Neural-network predictions (not calculations).

ML-HSE06 with spin–orbit coupling gives the AlPSb (25% Sb)/AlAsP (68.75% P) interface on a (001) GaAs substrate (remark: this method failed a lab check) an electron barrier from the first layer into the second of -0.10 eV.
ML-HSE06 with spin–orbit coupling gives the InGaP (75% In)/In0.4375Al0.5Ga0.0625As0.375P0.625 interface on a (001) InP substrate (remark: this method failed a lab check) an electron barrier from the first layer into the second of 0.37 eV.
ML-HSE06 with spin–orbit coupling predicts that the MgSTe (43.75% Te)/CdMgTe (50% Cd) interface on a (001) In0.8125Al0.1875Sb substrate (remark: this method failed a lab check) has an electron barrier from the first layer into the second of -0.11 eV.
ML-HSE06 with spin–orbit coupling predicts that the InAlAs (12.5% In)/Si0.0625Ge0.84375Sn0.09375 interface on a (110) Ge substrate (remark: this method failed a lab check) has an electron barrier from the first layer into the second of -0.15 eV.
ML-HSE06 with spin–orbit coupling predicts that the HgCdS (6.25% Hg)/InAlAs (37.5% In) interface on a (001) InP substrate (remark: this method failed a lab check) has an electron barrier from the first layer into the second of 0.77 eV.
ML-HSE06 with spin–orbit coupling predicts that the ZnMgS (25% Zn)/Al0.125Ga0.875As0.5P0.5 interface on a (110) InP substrate (remark: this method failed a lab check) has an electron barrier from the first layer into the second of -0.46 eV.
ML-HSE06 with spin–orbit coupling gives the InAs/In0.3125Al0.6875As0.875Sb0.125 interface on a (001) In0.25Al0.75Sb substrate (remark: this method failed a lab check) an electron barrier from the first layer into the second of 0.78 eV.
ML-HSE06 with spin–orbit coupling gives the In0.625Al0.3125Ga0.0625P/Al0.25Ga0.75As0.3125P0.6875 interface on a (001) In0.125Al0.875P substrate (remark: this method failed a lab check) an electron barrier from the first layer into the second of 0.10 eV.
ML-HSE06 with spin–orbit coupling predicts that the GaAs0.625P0.125Sb0.25/InGaAs (6.25% In) interface on a (001) Al0.875Ga0.125As substrate (remark: this method failed a lab check) has an electron barrier from the first layer into the second of -0.19 eV.
ML-HSE06 with spin–orbit coupling predicts that the In0.125Al0.875As0.375P0.625/AlGaP (56.25% Al) interface on a (001) GaAs substrate (remark: this method failed a lab check) has an electron barrier from the first layer into the second of -0.07 eV.
ML-HSE06 with spin–orbit coupling gives the Hg0.375Zn0.625S0.625Se0.375/Zn0.9375Mg0.0625S0.3125Se0.6875 interface on a (001) GaSb substrate (remark: this method failed a lab check) an electron barrier from the first layer into the second of 0.70 eV.
ML-HSE06 with spin–orbit coupling gives the MgZnO (12.5% Mg)/MgZnO (31.25% Mg) interface on a (0001) ZnO substrate (remark: this method failed a lab check) an electron barrier from the first layer into the second of 0.26 eV.
ML-HSE06 with spin–orbit coupling gives the GaAs/In0.125Al0.125Ga0.75As0.8125Sb0.1875 interface on a (110) Ge substrate (remark: this method failed a lab check) an electron barrier from the first layer into the second of 0.04 eV.
ML-HSE06 with spin–orbit coupling predicts that the In0.1875Ga0.8125As0.625Sb0.375/GaSb interface on a (001) GaAs substrate (remark: this method failed a lab check) has an electron barrier from the first layer into the second of 0.21 eV.
ML-HSE06 with spin–orbit coupling predicts that the AlAsSb (25% Sb)/AlAs interface on a (001) InP substrate (remark: this method failed a lab check) has an electron barrier from the first layer into the second of -0.11 eV.
ML-HSE06 with spin–orbit coupling gives the In0.0625Al0.9375As0.3125P0.6875/Al0.125Ga0.875As0.25P0.75 interface on a (001) InP substrate (remark: this method failed a lab check) an electron barrier from the first layer into the second of 0.06 eV.
ML-HSE06 with spin–orbit coupling gives In0.875Al0.125As/InP on In0.125Al0.875Sb(001) (remark: this method failed a lab check) an electron barrier from the first layer into the second of 0.31 eV.
ML-HSE06 with spin–orbit coupling gives the ZnMgTe (56.25% Zn)/CdSeTe (31.25% Te) interface on a (110) GaAs substrate (remark: this method failed a lab check) an electron barrier from the first layer into the second of -0.94 eV.
ML-HSE06 with spin–orbit coupling gives the In0.6875Ga0.3125P0.9375Sb0.0625/Ge interface on a (001) Zn0.5625Cd0.4375Se substrate (remark: this method failed a lab check) an electron barrier from the first layer into the second of -0.15 eV.
ML-HSE06 with spin–orbit coupling gives the In0.125Al0.75Ga0.125As/In0.4375Al0.25Ga0.3125P interface on a (001) GaAs substrate (remark: this method failed a lab check) an electron barrier from the first layer into the second of 0.03 eV.
ML-HSE06 with spin–orbit coupling gives the AlGaAs (62.5% Al)/InAlP (37.5% In) interface on a (001) Si0.75Ge0.25 substrate (remark: this method failed a lab check) an electron barrier from the first layer into the second of -0.18 eV.
ML-HSE06 with spin–orbit coupling predicts that the SiGe (78.125% Ge)/SiGe (6.25% Ge) interface on a (001) Si0.25Ge0.75 substrate (remark: this method failed a lab check) has an electron barrier from the first layer into the second of -0.68 eV.
ML-HSE06 with spin–orbit coupling predicts that the ZnCdS (50% Zn)/AlGaP (37.5% Al) interface on a (001) GaP substrate (remark: this method failed a lab check) has an electron barrier from the first layer into the second of 0.38 eV.
ML-HSE06 with spin–orbit coupling gives the In0.3125Ga0.6875As0.1875Sb0.8125/In0.25Ga0.75As0.75Sb0.25 interface on a (001) AlP0.0625Sb0.9375 substrate (remark: this method failed a lab check) an electron barrier from the first layer into the second of -0.38 eV.